Estimated by a model fitted to DFT

The Fe_i defect directly beside substitutional Be on the Al site in rhombohedral perovskite LaAlO3 was studied in ML-estimated HSE06, where its fixed-charge binding energy for Be_Al(-1) + Fe_i(+3) → Be_Al–Fe_i(+2) equals 1.47 eV.
Within ML-HSE06, the nearest-neighbour configuration of one S atom in place of a host O atom and F at an interstitial site in cubic In2O3 is found to have a binding energy (positive if they attract) (S_O(+2) + F_i(-1) → S_O–F_i(+1)) of 1.32 eV.